Machine-learning estimates, not calculations

Within ML-r2SCAN, Al on N moving with a neighbouring V_N in rock-salt ZrN is found to have a rate-limiting migration barrier of 4.19 eV.
Within surrogate r2SCAN, Ru(i) in the +1 charge state in HfO2 (polar orthorhombic) is found to have a migration barrier of 2.55 eV.
Se(O) diffusing via V(O) in the +2 charge state in anatase TiO2 was studied in ML-r2SCAN, where its migration barrier equals 2.16 eV.
Within surrogate r2SCAN, the Se_O-V_O pair with charge 0 in quartz-type GeO2 is found to have a migration barrier of 3.47 eV.
Within ML-r2SCAN, interstitial fluorine diffusion in Al2O3 (C2/m) (θ-phase, charge +1) is found to have a kinetic barrier to long-range diffusion of 1.35 eV.
Within ML-predicted r2SCAN, vacancy-assisted Ga on Be sites (with V_Be) with charge -1 in wurtzite BeO is found to have a kinetic barrier to long-range diffusion of 2.03 eV.
Within estimated HSE06, the -1 state of the P interstitial in Ge (diamond-cubic) is found to have a migration barrier of 0.69 eV.
Within ML-r2SCAN, interstitial Zr atoms, q = +2 in LiTaO3 (R3c) (rhombohedral) is found to have a diffusion barrier of 2 eV.
Within ML-predicted r2SCAN, Ge_int carrying total charge +2 in AlAs (zinc-blende) is found to have a migration barrier of 1.47 eV.
The P_As-V_As pair with charge +3 in GaAs (zinc-blende) was studied in ML-HSE06, where its migration barrier equals 2.01 eV.
Within estimated r2SCAN, interstitially diffusing Ni in charge state +2 in MoS2 (P63/mmc) (bulk 2H) is found to have a kinetic barrier to long-range diffusion of 1.11 eV.
The Zr_Ga-V_Ga pair in the -2 charge state in GaSb (zinc-blende) was studied in estimated r2SCAN, where its kinetic barrier to long-range diffusion equals 1.9 eV.
Within surrogate r2SCAN, migration of interstitial arsenic in WSe2 (P63/mmc) (bulk 2H, charge +3) is found to have a hopping barrier for long-range diffusion of 1.52 eV.
Within estimated r2SCAN, Ga on Ni moving with a neighbouring V_Ni in NiSi2 (fluorite-type) is found to have a hopping barrier for long-range diffusion of 3.45 eV.
As_O–V_O pair carrying total charge +1 in In2O3 (bixbyite) was studied in ML-HSE06, where its kinetic barrier to long-range diffusion equals 2.38 eV.
Hf migration by the interstitial mechanism in ZnS (F-43m) (zinc-blende, charge +1) was studied in ML-r2SCAN, where its diffusion barrier equals 1.24 eV.